# Neural-network predictions for real and hypothetical materials (not first-principles results)

## HfSiS–monolayer HfS2 interface
ML-r2SCAN+rVV10 with HSE06 band edges results
remark: this method failed a lab check
Schottky barrier height for electrons: 0.25 eV